Machine-learning estimates, not calculations

{"formula": "o-HfO2", "sg": "Pca2_1, orthorhombic", "case": "F on the O site neighboring a vanadium interstitial", "xc": "estimated HSE06", "remark": "shallow levels aren't counted", "transition level (3-/4-) above Ev [eV]": 5.85}